Neither calculated nor measured, every value below is a machine-learned model's estimate of what the named method would find. Some random noise has been added.

In the case of the complex formed when the Ru interstitial joins the dopant-decorated vacancy As4V in Si (remark: all defects neutral), the incremental interstitial binding energy from ML-DFT-HSE06 is about 1.1 eV.
For the dopant segregation energy (positive if the dopant prefers the semiconductor interior to every interface site) of an extra Zr atom between lattice sites at the Ti/Si(110) interface (remark: an idealized interface), ML-DFT-r2SCAN yields about -2.8 eV.
The ML-DFT-HSE06 data give the E_bind (neutral defects, positive if bound) for manganese at an interstitial site next to substitutional nitrogen in Si as 1.7 eV.
At the ML-DFT-r2SCAN level, the work of adhesion (energy per area to part the interface into relaxed surfaces, leaving the impurity where the energy is lower) for an overlayer of W(110) on TaN-terminated tungsten carbide-structured TaN(10-11) with Zr at 1 monolayer coverage at the buried interface (remark: not checked against measurements) is 3.6 J/m².
Checked the ML-DFT-r2SCAN work of adhesion (energy per area to part the interface into relaxed surfaces, leaving the impurity where the energy is lower) for a layer of Rh(001) on a substrate of polar orthorhombic hafnia-structured HfO₂(100) with a sheet density of 7.9e14 C atoms per cm² sandwiched between them (remark: not checked against measurements) and got 0.2 J/m².
The ML-DFT-HSE06 pairing energy for neutral defects (positive = bound) for a substitutional B impurity adjacent to a Zr interstitial (B_Si–Zr_i) in diamond cubic Si (Fd-3m, no. 227) is 1.88 eV.
The entry for N on Ge's site next to S on Ge's site in diamond-cubic Ge (Fd-3m) records the ML-DFT-HSE06 Eb (isolated defects minus complex) for neutral pair from neutral constituents as 2.2 eV.
Next is an interface between CrGe and Si(111) containing the Zn_i defect (remark: an idealized interface), where ML-DFT-r2SCAN puts the segregation energy (minimum dopant energy over interface sites minus its energy within the semiconductor) at -1.6 eV.
The ML-DFT-r2SCAN data give the relaxed adhesion energy (work per area to split the interface, minimized over which surface keeps the impurity) for an overlayer of Cr(110) on TiB(210) with O at 1/3 monolayer coverage at the buried interface (remark: not checked against measurements) as 3.4 J/m².
For the dopant segregation energy of an interstitial Mn atom at the interface of Si(110) with an overlayer of Ni₃Ge (Cu3Au type) (remark: an idealized interface), ML-DFT-r2SCAN yields -2.5 eV.
With exchange and correlation described by ML-DFT-r2SCAN, the dopant segregation energy for the Sc₅Si₃/Si(111) interface with a single Ta interstitial (remark: an idealized interface) is about -2.7 eV.
Note on an interface holding 9.8 B atoms per square nanometre between Tl(0001) and TaN-terminated Ta₂N(11-21) (remark: this method has passed no lab check, and failed one on pairs that react): relaxed separation energy per unit area with ML-r2SCAN+rVV10 is about 1.8 J/m².
In the case of a complex of a substitutional Mg impurity and a substitutional N impurity in diamond cubic Si (Fd-3m, #227), the binding energy (positive if they attract) (between neutral defects) from ML-DFT-HSE06 is 2.4 eV.
What does ML-DFT-r2SCAN give for the energy of segregation (dopant at the optimal interface site minus dopant in the semiconductor) of the amorphous Lu₀.₈Nb₀.₂O₁.₇/Ge(001) heterointerface hosting an extra Zn atom between lattice sites (remark: an idealized interface; a learned potential made the glass)? -2.8 eV.
Method: ML-DFT-r2SCAN; property: best-site segregation energy; structure: Ga occupying one Si site placed at the Au-on-Si(111) interface (remark: an idealized interface); value: -1.30 eV.
The ML-DFT-r2SCAN relaxed separation work for Hf-terminated HfB₂(0001) coated with Ag(111), with O impurities at 5.0e14 cm⁻² at the boundary (remark: not checked against measurements) is about 1.5 J/m².
System: the (W<sub>i</sub> + Ag<sub>Ge</sub>) complex in zinc-blende SiGe (modeled as an ordered alloy); functional: ML-DFT-HSE06; association energy (positive means attraction) for neutral pair from neutral constituents: about 1.47 eV.
